Estimates, from a fitted model

For each compound: ML-estimated energy gap [eV]; ML-estimated heat conductivity [W/(m K)]
CsFe(WO4)2: 2.6, 2.3
B0.08Al1.92GeO5: 6.9, 6.4
Ba3Ta6Si4O23.4S2.6: 3.4, 2.4
CsAlSe2 [R-3m]: 3.5, 1.0
Ca3H6N2F6: 7.5, 2.9
Ga2FeO3.42Se0.58: 2.2, 4.3
SrLa2ZnO5: 4.7, 1.9
Rh2S2.85O0.15: 0.76, 7.3